Machine-learning estimates, not calculations

Task: estimate the ML-r2SCAN+rVV10 result for Fd-3m HfMo2(110) on Fd-3m LaRu2(100).
Answer: interface separation energy 4.27 J/m^2

Task: estimate the ML-r2SCAN+rVV10 result for Fd-3m NdMg2(111) on P63/mmc Dy(0001).
Answer: interface separation energy 2.12 J/m^2

Task: estimate the ML-r2SCAN+rVV10 result for cubic SiGe(110) with an orthorhombic YSi(010) overlayer (remark: this method failed a lab check: work of separation).
Answer: interface separation energy 2.09 J/m^2

Q: What does ML-r2SCAN+rVV10 give for Pm-3m YbPd(111) on Imm2 Cu2SnTe3(101)?
A: The interface separation energy is 1.95 J/m^2.

Q: What does ML-r2SCAN+rVV10 give for hexagonal Ta₂GaC(0001) with an orthorhombic Cr₃C₂(100) overlayer?
A: The interface separation energy is 5.44 J/m^2.

Task: estimate the ML-r2SCAN+rVV10 result for cubic Ni₃Ge(110) with a tetragonal Ta₅Ge₃(110) overlayer.
Answer: interface separation energy 5.4 J/m^2

Q: What does ML-r2SCAN+rVV10 give for cubic LuPd(100) with a cubic Co₂MnSi(111) overlayer?
A: The interface separation energy is 4.01 J/m^2.

Q: What does ML-r2SCAN+rVV10 give for tetragonal Ba₂CaWO₆(001) with a cubic TiIr₃(100) overlayer (remark: this method failed a lab check: work of separation)?
A: The interface separation energy is 2.07 J/m^2.

Task: estimate the ML-r2SCAN+rVV10 result for P-3m1 PdTe2(0001) on I4/mmm Pt2Si(101).
Answer: interface separation energy 1.81 J/m^2

Task: estimate the ML-r2SCAN+rVV10 result for orthorhombic ThSe₂(101) with a tetragonal CdSnAs₂(110) overlayer.
Answer: interface separation energy 0.63 J/m^2

Task: estimate the ML-r2SCAN+rVV10 result for Fd-3m MgCu2(110) on Im-3m Na(110).
Answer: interface separation energy 1.32 J/m^2

Q: What does ML-r2SCAN+rVV10 give for monoclinic CuAl(10-1) with a face-centered cubic Au(110) overlayer?
A: The interface separation energy is 3.09 J/m^2.

Task: estimate the ML-r2SCAN+rVV10 result for tetragonal AuI(001) with a tetragonal Hf₂Si(001) overlayer (remark: this method failed a lab check: work of separation).
Answer: interface separation energy 2.22 J/m^2

Q: What does ML-r2SCAN+rVV10 give for cubic Na₂S(110) with a cubic YbHg(110) overlayer (remark: this method failed a lab check: work of separation)?
A: The interface separation energy is 0.88 J/m^2.

Q: What does ML-r2SCAN+rVV10 give for tetragonal YPO₄(100) with an ε-Ni₃N(10-11) overlayer (remark: this method failed a lab check: work of separation)?
A: The interface separation energy is 1.07 J/m^2.

Task: estimate the ML-r2SCAN+rVV10 result for B1 LiH(100) with a hexagonal Ru(10-10) overlayer (remark: this method failed a lab check: work of separation).
Answer: interface separation energy 2.01 J/m^2

Q: What does ML-r2SCAN+rVV10 give for cubic CoAl(110) with a hexagonal Mg(10-11) overlayer?
A: The interface separation energy is 2.44 J/m^2.

Task: estimate the ML-r2SCAN+rVV10 result for t-HfO₂(100) with a hexagonal V₂AlC(0001) overlayer (remark: this method failed a lab check: work of separation).
Answer: interface separation energy 2.39 J/m^2

Q: What does ML-r2SCAN+rVV10 give for rhombohedral RbHoS₂(0001) with a hexagonal Ti₂AlC(0001) overlayer (remark: this method failed a lab check: work of separation)?
A: The interface separation energy is 0.33 J/m^2.

Task: estimate the ML-r2SCAN+rVV10 result for P6/mmm LaZn5(11-21) on P4/mmm TiAl(101).
Answer: interface separation energy 2.72 J/m^2

Task: estimate the ML-r2SCAN+rVV10 result for rhombohedral Ca₂PI(10-14) with a NaCl-type NaI(110) overlayer.
Answer: interface separation energy 0.36 J/m^2

Q: What does ML-r2SCAN+rVV10 give for hexagonal BaAgP(10-12) with a cubic HoTe(100) overlayer (remark: this method failed a lab check: work of separation)?
A: The interface separation energy is 0.95 J/m^2.

Task: estimate the ML-r2SCAN+rVV10 result for orthorhombic V₃B₄(001) with an orthorhombic Pd₂B(110) overlayer.
Answer: interface separation energy 3.63 J/m^2

Task: estimate the ML-r2SCAN+rVV10 result for tetragonal ZnGeP₂(110) with a marcasite-type NiSb₂(110) overlayer (remark: this method failed a lab check: work of separation).
Answer: interface separation energy 1.42 J/m^2